PdVF<sub>5</sub> (P4<sub>2</sub>/mnm, no. 136) was studied in ML-r2SCAN+U (remark: without LO-TO splitting), where its top zone-centre optical mode equals 603 cm^-1. CsMgSc<sub>3</sub>Tl<sub>2</sub>F<sub>14</sub> (P2<sub>1</sub>/c, no. 14) was studied in ML-r2SCAN (remark: without LO-TO splitting), where its top zone-centre optical mode equals 591 cm^-1.